Estimates for ideal, clean interfaces

B1 LiF(100) covered by 3C-Ag(100) by ML-r2SCAN+rVV10 (remark: this method failed a lab check: work of separation) → work of separation 0.45 J/m²
I41/amd BaCu2O2(001) on Pnma CsPbBr3(010) by ML-r2SCAN+rVV10 → work of separation 0.93 J/m²
hexagonal Mo2GaC(10-12) covered by cubic HfN(100) by ML-r2SCAN+rVV10 → work of separation 2.65 J/m²
orthorhombic Sr3As4(010) covered by H-phase Ti2AlN(0001) by ML-r2SCAN+rVV10 (remark: this method failed a lab check: work of separation) → work of separation 2.94 J/m²
NaCl-type LiI(111) covered by tetragonal Mo2B(101) by ML-r2SCAN+rVV10 (remark: this method failed a lab check: work of separation) → work of separation 1.02 J/m²
tetragonal MgH2(100) covered by cubic GaSb(110) by ML-r2SCAN+rVV10 → work of separation 0.64 J/m²
tetragonal Pt2Si(100) covered by tetragonal Ba2Nb5O9(001) by ML-r2SCAN+rVV10 → work of separation 1.64 J/m²
rock-salt ThGe(100) covered by cubic HoTl(100) by ML-r2SCAN+rVV10 → work of separation 2.13 J/m²